Estimates from a network trained on simulations for possibly hypothetical materials (not first-principles results)

ML-r²SCAN gives the (103) surface of SrNi2As2 (I4/mmm, tetragonal) a surface energy of 0.61 J/m2.
ML-r2SCAN+rVV10 with HSE06 band edges predicts that tetragonal Ba2CaWO6 (112) on top of cubic ScPdSb (110) has a valence offset (film less substrate) of -3.98 eV.
ML-r²SCAN gives the BeTe (110)/LaPt5 interface an interface energy of 0.38 J/m².
ML-r2SCAN+U+rVV10 gives LaVCl6 (C2/c) a hole mass of 13.6 m_e.
ML-r²SCAN predicts that crystalline PtMoC2 on ZrO2, with 7 O/nm² at the interface (remark: a learned potential made the glass) has a unrelaxed work of separation of 2.77 J/m².
ML-r2SCAN+rVV10 gives Cs2Hf(O2)F4 (C2, monoclinic) a formation energy of -3.14 eV/atom.
ML-r²SCAN predicts that TiV6Ge (Imm2, orthorhombic) has a formation energy of -0.16 eV/atom.
ML-r2SCAN+rVV10 predicts that Ba2Ga2GeP2N8 (Pmn21) has a formation energy of -0.90 eV/atom.
ML-r²SCAN gives Ga and Al on each other's sites in LuGa7Al8As8P8 (P1) (charge: 0) an energy to exchange two nearby atoms of -0.12 eV.
ML-r²SCAN predicts that a neutral missing N atom in Na12Mg3Hf2Zr7N18 (C2/m, monoclinic) (N-rich) has a formation energy of 3.50 eV.
ML-r2SCAN+rVV10 gives amorphous Al39Hf32La29 oxide (remark: a learned potential made the glass) a formation energy of -3.58 eV/atom.
ML-HSE06 predicts that Sr3La3Al7Te18 (I-4, tetragonal) has a predicted band gap of 2.08 eV.
ML-r2SCANh gives ZnZrN2 (Pna2_1, orthorhombic) a static dielectric constant of 13.3.
ML-r²SCAN gives Ru/Mn site exchange in MnRu4B2Ge (I4/mcm, tetragonal) (charge: 0) an energy to exchange two nearby atoms of 0.18 eV.
ML-r2SCAN+rVV10 predicts that Sr3Mg6AlSb6P (P1, triclinic) has a hole mass of 0.53 m_e.
ML-r2SCAN+rVV10 gives HgGa2Sb2Te (Imm2) a shear modulus of 24.8 GPa.